Estimated by a model fitted to DFT

HfZrO4 in Pc, substitutional Zn on the Hf sublattice beside Si at a Hf site, an ordered alloy; ML-predicted HSE06 (remark: shallow levels aren't counted); thermodynamic +2/+1 level above the valence band: 0.39 eV
polar orthorhombic HfO2, nearest-neighbor pair of an extra, interstitial Cr atom and substitutional Y on the Hf sublattice; ML-HSE06; neutral binding energy: 3.65 eV
corundum (Al2O3), Mg substituting for Al immediately neighbouring Na on the Al sublattice; ML-estimated HSE06; binding energy evaluated at the valence band's top: 0.61 eV
α-quartz SiO2, Mg-on-Si substitution directly beside a single Cd atom replacing Si; estimated HSE06; binding energy with the Fermi level at the valence band's top: 1.41 eV
ZrSiO4 in I41/amd, +4 state of interstitial C atoms, zircon-type; estimated r2SCAN; migration enthalpy: 1.85 eV
monoclinic ZrO2 in P21/c, Cd_Zr-Hf_Zr pair; estimated HSE06; binding energy with the Fermi level at the conduction band's bottom: 0.05 eV
β-Ga2O3, first-neighbour pair formed by Mn at an interstitial site and Zn occupying one Ga site; ML-predicted HSE06 (remark: shallow levels aren't counted); transition level above valence band (+1/0): 3.15 eV
zinc-blende GaAs in F-43m, As-on-Ga substitution adjacent to Ni at an interstitial site; ML-predicted HSE06 (remark: shallow levels aren't counted); +2/+1 thermodynamic level (from VBM): 0.39 eV
c-Si, substitutional Ag on the Si sublattice paired with a C interstitial; ML-predicted HSE06 (remark: shallow levels aren't counted); transition level for -1/-2 relative to the VBM: 1.14 eV
bixbyite Y2O3, La on Y's site next to Sn on Y's site; ML-HSE06; energy gain upon La_Y(+1) + Sn_Y(+1) → La_Y–Sn_Y(+2): 0.11 eV
4H-SiC in P63mc, substitutional Ag on the Si sublattice next to a Si vacancy; estimated HSE06 (remark: shallow levels aren't counted); position of the -3/-4 level above the VBM: 3.08 eV
wurtzite GaN in P63mc, nearest-neighbour configuration of an interstitial Ni atom and Nb at a site normally held by Ga; ML-HSE06; binding energy of the pair in charge state 0: 0.54 eV
zinc-blende ZnTe, Zr_Zn-Na_i pair; ML-HSE06 (remark: shallow levels aren't counted); energy of the +3/+1 transition above the valence band top: 0.89 eV
h-BN in P63/mmc, B_N substitutional defect immediately neighbouring the Mn-on-B substitution; surrogate HSE06; binding energy of the 0 complex: 2.74 eV
zinc-blende SiGe in F-43m, first-neighbour pair formed by Pt substituting for Ge and an interstitial Be atom, an ordered alloy; ML-HSE06 (remark: shallow levels aren't counted); ε(+2/0) above the valence band maximum: 0.1 eV
cubic InP in F-43m, Ba replacing an In atom beside As substituting for In; estimated HSE06 (remark: shallow levels aren't counted); thermodynamic charge transition level (+1/0) from the valence band: 0.9 eV
ZnS in F-43m, interstitial Ga atoms [+3], zinc-blende; ML-predicted r2SCAN; activation energy for migration: 1.38 eV
hafnon (HfSiO4), Y on Hf's site next to interstitial Co; estimated HSE06 (remark: shallow levels aren't counted); 0/-1 thermodynamic level (from VBM): 5.96 eV
α-quartz GeO2 in P3121, Mn on Ge's site next to N on O's site; estimated HSE06 (remark: shallow levels aren't counted); transition level above valence band (0/-1): 4.19 eV
diamond, As_C-Mn_i complex; surrogate HSE06; fixed-charge binding energy (q = +2): -0.65 eV
fluorite CaF2, V_F-Cr_i pair; ML-predicted HSE06; fixed-charge binding energy (q = 0): 1.13 eV
anatase TiO2 in I41/amd, Sc_Ti-Zn_Ti complex; estimated HSE06 (remark: shallow levels aren't counted); thermodynamic 0/-1 level above the valence band: 1.03 eV
LiTaO3 in R3c, interstitial indium diffusion, rhombohedral, charge +3; ML-estimated r2SCAN; migration barrier: 2.49 eV
rutile SnO2, O at a site normally held by Sn as a nearest neighbour of the Mn_Sn substitutional defect; ML-estimated HSE06; association energy for Mn_Sn(0) + O_Sn(+1) → Mn_Sn–O_Sn(+1): 0.91 eV
zincite (ZnO), Ga_Zn-Mg_Zn complex; ML-estimated HSE06; binding energy, neutral complex from neutral partners: -0.02 eV
2H-MoS2, Se in place of one S atom beside In replacing a Mo atom; ML-HSE06 (remark: shallow levels aren't counted); E(-1/-2) − E_VBM: 0.5 eV